SiH2 [Imm2, orthorhombic] by ML-r2SCAN+rVV10 => conduction-band effective mass 0.55 mₑ
Na2TiMo3O12 [C2/c] by ML-r2SCAN => conduction-band effective mass 4.5 mₑ
Ba6Sb2PCl3 [C2/m] by ML-r2SCAN+rVV10 => conduction-band effective mass 0.48 mₑ
Rb8Tl8MoSe7O32 [Cm, monoclinic] by ML-r2SCAN => conduction-band effective mass 3.4 mₑ
Ac4O4Se3 [Amm2, orthorhombic] by ML-r2SCAN => conduction-band effective mass 0.29 mₑ
C6H18O8P2Zn [C2/c, monoclinic] by ML-r2SCAN+rVV10 => conduction-band effective mass 0.96 mₑ
SrZr4N6 [Cmcm, orthorhombic] by ML-r2SCAN => conduction-band effective mass 0.77 mₑ
Bi4Te5Se [Cm, monoclinic] by ML-r2SCAN+rVV10 => conduction-band effective mass 0.201 mₑ
Ca6AsP3 [Aem2] by ML-r2SCAN+rVV10 => conduction-band effective mass 0.62 mₑ
GaSnF7 [R-3, rhombohedral] by ML-r2SCAN+U => conduction-band effective mass 0.57 mₑ
Gd3WO6(AlO3) [P63] by ML-r2SCAN => conduction-band effective mass 4.1 mₑ
Cs2CaEuBi2 [P-4m2, tetragonal] by ML-r2SCAN+rVV10 => conduction-band effective mass 0.37 mₑ
PuI2Cl6 [C2/c] by ML-r2SCAN+rVV10 => conduction-band effective mass 19.1 mₑ
Na2Li4CaMg2O6 [Cm, monoclinic] by ML-r2SCAN+rVV10 => conduction-band effective mass 0.50 mₑ
Ba6Ca2As2Te5 [R-3m] by ML-r2SCAN+rVV10 => conduction-band effective mass 0.49 mₑ
Li2GaBO4 [I-4, tetragonal] by ML-r2SCAN => conduction-band effective mass 0.53 mₑ
Ba2Fe3O3Se2 [Pbam, orthorhombic] by ML-r2SCAN => conduction-band effective mass 8.6 mₑ
BaYNiO4 [P-1, triclinic] by ML-r2SCAN+U => conduction-band effective mass 2.56 mₑ
Rb2AgLaCl6 [R-3, rhombohedral] by ML-r2SCAN+rVV10 => conduction-band effective mass 7.6 mₑ
MgZn3SeS3O14 [P1, triclinic] by ML-r2SCAN => conduction-band effective mass 2.9 mₑ
Cs3Ca2US6 [C2/m, monoclinic] by ML-r2SCAN+rVV10 => conduction-band effective mass 5.6 mₑ
Sr3(BO3)2 [R-3c] by ML-r2SCAN => conduction-band effective mass 0.49 mₑ
Sr4NI5 [C2/m, monoclinic] by ML-r2SCAN => conduction-band effective mass 0.62 mₑ
PrAsO4 [I-4] by ML-r2SCAN => conduction-band effective mass 0.54 mₑ
Ge5Te2S8 [P-4] by ML-r2SCAN => conduction-band effective mass 0.86 mₑ
Li2SrCaBr6 [P-1] by ML-r2SCAN+rVV10 => conduction-band effective mass 0.45 mₑ
BiAl2CrO6 [R-3c, rhombohedral] by ML-r2SCAN+U => conduction-band effective mass 1.21 mₑ
Li2HgSiSe4 [I-42m, tetragonal] by ML-r2SCAN => conduction-band effective mass 0.241 mₑ
SrTiVPO8 [C222, orthorhombic] by ML-r2SCAN => conduction-band effective mass 2.02 mₑ
CsGaTi2O6 [Immm, orthorhombic] by ML-r2SCAN+rVV10 => conduction-band effective mass 3.3 mₑ
MnH2Se2O8 [P3m1] by ML-r2SCAN => conduction-band effective mass 0.61 mₑ
K2CaTa2O7 [I4/mmm, tetragonal] by ML-r2SCAN => conduction-band effective mass 0.48 mₑ